- a-S-Sb-Hf (27 at.% Sb and 24 at.% Hf, balance S): ML-r2SCAN+rVV10 (remark: a learned potential made the glass) elastic modulus (E) 43.2 GPa
- P4/mmm CoPt(101) on Fd-3m YIr2(110): ML-r2SCAN+rVV10 (remark: this method failed a lab check) work of interfacial separation 4.18 J/m2
- Mo4N4Ti(10-14) slab (space group R-3m): ML-RPBE adsorption energy of atomic chlorine at the GGA-RPBE level -1.75 eV
- amorphous Si88Mg12 oxynitride with 10% N: ML-r²SCAN (remark: a learned potential made the glass) form. energy -2.68 eV per atom
- amorphous Ge66Hf22Y12 oxide: ML-r2SCAN+rVV10 (remark: a learned potential made the glass) ρ 5.37 g/cc
- C4O12SrZn3 (space group R32): ML-HSE high-frequency relative permittivity 2.87
- B6Ca7O18Zr (space group R-3): ML-r²SCAN incompressibility 85 GPa
- amorphous W13Ge9Si5Se73: ML-r2SCAN+rVV10 (remark: a learned potential made the glass) energy of formation from the elements -0.31 eV per atom
- Sr3Fe2O5Br2 bilayer: ML-r2SCAN+rVV10 (remark: this method failed a lab check) interlayer separation energy 0.317 J/m2
- In(101)/monolayer α-In2Se3 (octahedral In down) contact: ML-r2SCAN+rVV10 energy per unit area to separate the interface into unrelaxed slabs 0.54 J/m2
- NiMo in contact with a-HfO2: ML-r²SCAN (remark: a learned potential made the glass) work per unit area to separate the interface without relaxation 2.37 J/m2
- CNb3Sb(010) slab (space group Cmcm): ML-r²SCAN vacuum work function 4.44 eV